Learned estimates of DFT results.

[ML-r2SCAN] As₂Mg₆PtTe₃ (#12): ħω_p = 1.58 eV
[ML-r2SCAN] AgNiTiZn (#47): ħω_p = 4.30 eV
[ML-r2SCAN] CaSc5Al3 (P63/mcm): ħω_p = 2.28 eV
[ML-r2SCAN] La₂Pd₃Sc₂ (#166): ħω_p = 2.83 eV
[ML-r2SCAN] Ba2GaAl (P4/mmm): ħω_p = 4.09 eV
[ML-r2SCAN] ScMgAg2 (Fm-3m): ħω_p = 5.70 eV
[ML-r2SCAN] Mg4Sr15Ga (P4/mmm): ħω_p = 2.20 eV
[ML-r2SCAN] MoNbTb₂ (#216): ħω_p = 4.38 eV